To the reader: each result here is what a machine-learned model estimates the named functional would give, not a calculation or measurement. Some random noise has been added.

ML-estimated r2SCAN+rVV10 predicts the work of separation for the Cd(0001)-on-SnO(001) (litharge structure) interface carrying S at 0.87 monolayer coverage (remark: this method failed a lab check: a work of adhesion's change between two substrates) to be 0.35 J/m².
Here the relaxed work of adhesion for Nb(110)/La2O3(0001) (A-type sesquioxide structure) with 3.2e14 Mn atoms per square centimetre between film and substrate (remark: this method failed a lab check: a work of adhesion's change between two substrates) is given by ML-estimated r2SCAN+rVV10 as 2.0 J/m².
Our ML-estimated r2SCAN estimate of the segregation energy for interstitial Mn where TiIr meets Si(001) (remark: an idealized interface) is -2.8 eV.
With the ML-estimated HSE06 functional, the complex binding energy (sum of the two neutral formation energies minus that of the neutral pair) for a single C atom replacing Ge as a nearest neighbour of the Al interstitial in Ge (Fd-3m) works out to about 1.31 eV.
Checked the ML-estimated HSE06 capture energy (drop in energy on adding one neutral interstitial to the neutral cluster) for Ge containing a single S interstitial attached to a single Sb3V defect and got about 1.1 eV.
If you need the interstitial trapping energy (energy before capture minus energy after, neutral charge states throughout) for silicon containing Au at an interstitial site attached to the Al2V cluster, ML-estimated HSE06 gives about 4.92 eV.
Turning to the F_P substitutional defect next to O substituting for P in GaP, the ML-estimated HSE06 binding energy (cost of moving the two defects far apart, all species neutral) amounts to 1.0 eV.
The ML-estimated r2SCAN value of the relaxed separation work for the interface between La(111) and W-ended WC(0001) (tungsten carbide structure) containing a sheet density of 1.1e15 Zr atoms per cm² (remark: not checked against measurements) is 2.18 J/m2.
